| formula | symmetry | functional | remark | result |
|---|---|---|---|---|
| Ga3 Sb1 Ti5 | P6₃/mcm | ML-r2SCAN meta-GGA | - | plasma frequency 2.16 eV |
| two-layer Ta₂NiTe₆ | - | ML-r2SCAN+rVV10 | this method failed a lab check | work of separation 0.350 J/m² |